Estimated by a model fitted to DFT

Q: What does ML-HSE06 give for the nearest-neighbour configuration of Cl at a site normally held by Si and Ba occupying one Si site in c-Si?
A: The binding energy (positive if they attract) (Ba_Si(0) + Cl_Si(+1) → Ba_Si–Cl_Si(+1)) is 3.23 eV.

Q: What does ML-HSE06 give for a nearest-neighbor pair of Sn replacing a Hf atom and a B atom occupying a Hf site in monoclinic HfO2 (remark: shallow levels aren't counted)?
A: The transition level above valence band (+1/0) is 0.72 eV.

Task: estimate the ML-estimated HSE06 result for Mg on B's site next to Mo on B's site in BN (F-43m) (remark: shallow levels aren't counted).
Answer: -1/-2 thermodynamic level (from VBM) 5.66 eV

Q: What does ML-estimated r2SCAN give for Pd_i with charge +2 in LaAlO3 (rhombohedral)?
A: The rate-limiting migration barrier is 2.19 eV.

Q: What does surrogate HSE06 give for a single F interstitial immediately neighbouring an empty Si lattice site in low quartz (SiO2)?
A: The binding energy (positive if they attract) (v_Si(0) + F_i(+1) → v_Si–F_i(+1)) is 2.89 eV.

Q: What does estimated HSE06 give for carbon migration by the vacancy mechanism in GaP (F-43m) (zinc-blende, on P's site, paired with a vacancy of P, charge +2)?
A: The energy barrier for diffusion (excluding formation) is 2.47 eV.

Task: estimate the ML-estimated r2SCAN result for Ge(i) [+2] in SnO (tetragonal).
Answer: energy barrier for diffusion (excluding formation) 0.99 eV

Q: What does ML-estimated HSE06 give for Be on Ge's site next to Te on Ge's site in diamond-cubic Ge (Fd-3m)?
A: The binding energy (positive if they attract) (between neutral defects) is 2.85 eV.